Machine-learning estimates, not calculations

Li₃PO₄ (010) covered by Al₃Sc (111)
functional: estimated r2SCAN+rVV10
remark: this method failed a lab check: a work of adhesion's change between two substrates
work of interfacial separation per unit area: 0.91 J/m2

cubic ScRh₃ (100) on orthorhombic NiB (010)
functional: estimated r2SCAN+rVV10
interface separation energy: 3.89 J/m2

rhombohedral Bi (01-12) on cubic YMg (110)
functional: estimated r2SCAN+rVV10
interface separation energy: 1.82 J/m2

P-3m1 PtSe2(0001) on P-6m2 MoP(0001)
functional: estimated r2SCAN+rVV10
interface separation energy: 2.63 J/m2

cubic CoSi₂ (110) on tetragonal TiAl₃ (112)
functional: estimated r2SCAN+rVV10
interface separation energy: 3.29 J/m2

P63/mmc MnAs(10-10) on Fd-3m Si(110)
functional: estimated r2SCAN+rVV10
remark: this method failed a lab check: work of separation
interface separation energy: 2.29 J/m2

cubic HoTl (111) on rhombohedral CuRhO₂ (10-14)
functional: estimated r2SCAN+rVV10
remark: this method failed a lab check: work of separation
interface separation energy: 4.09 J/m2

Ca-terminated CaZrO₃ (010) covered by Ni (111)
functional: estimated r2SCAN+rVV10
remark: this method failed a lab check: a work of adhesion's change between two substrates
work of interfacial separation per unit area: 1.42 J/m2

tetragonal CuPN₂ (100) on hexagonal AcCl₃ (10-10)
functional: estimated r2SCAN+rVV10
interface separation energy: 0.64 J/m2

ZnO (10−10) covered by Ca (001)
functional: estimated r2SCAN+rVV10
remark: this method failed a lab check: a work of adhesion's change between two substrates
work of interfacial separation per unit area: 1.9 J/m2

Ba(110) on SiC(10−10) (4H structure)
functional: estimated r2SCAN+rVV10
remark: this method failed its lab check
work of interfacial separation per unit area: 2.31 J/m2

P63/mmc Zn(0001) on Pa-3 MgTe2(100)
functional: estimated r2SCAN+rVV10
remark: this method failed a lab check: work of separation
interface separation energy: 0.48 J/m2